Surrogate-model predictions

Compound & System & Method & Result \\
\hline
4H-SiC & La in place of one Si atom next to an O atom at an interstitial site & surrogate HSE06 & stabilization energy of the pair in La_Si(+1) + O_i(+1) → La_Si–O_i(+2) 1.05 eV \\
monoclinic HfO2 & complex of Ta substituting for Hf and the C-on-Hf substitution at nearest-neighbour separation & ML-HSE06 & binding energy when E_F lies at the host's own trapped hole's level -0.1 eV \\